ML-r2SCAN predicts that Pd5MgSe (P4/mmm) has an elastic constant (C13) of 116 GPa.
ML-r²SCAN+U predicts that NiCu4Co3Mg3K2F24 (R-3) has an elastic constant (C13) of 54 GPa.
ML-r2SCAN predicts that SrPdU (P63/mmc) has an elastic constant (C13) of 30 GPa.
ML-r²SCAN+U gives VTi2Rb2As2P3O19 (P212121) an elastic constant (C13) of 31 GPa.
ML-r2SCAN gives TiRhAl (Imma) an elastic constant (C13) of 129 GPa.
ML-r2SCAN gives Pd3YSr2As4 (P-4m2) an elastic constant (C13) of 64 GPa.
ML-r²SCAN+rVV10 gives AgH14C7N2ClF3 (P-1) an elastic constant (C13) of 12 GPa.
ML-r2SCAN predicts that Y2LiAl2 (Cmmm) has an elastic constant (C13) of 39 GPa.
ML-r2SCAN gives Sn3In2Si2 (P-1) an elastic constant (C13) of 29 GPa.
ML-r2SCAN gives In6Mg3Ba3Sb2P6 (Pca21) an elastic constant (C13) of 27 GPa.
ML-r2SCAN gives Y11Ga6Ni3Sb2Rh5 (C2/m) an elastic constant (C13) of 66 GPa.
ML-r2SCAN predicts that GaMn2Sc3 (P4/mmm) has an elastic constant (C13) of 50 GPa.